crystal; space group; theory; remark; gap slope with pressure [meV/GPa]
PrSiGaO5; P3_1, trigonal; ML-r2SCAN+U; 4f levels left out; 36
CrLaF6; P-1; ML-r2SCAN+U; -; 15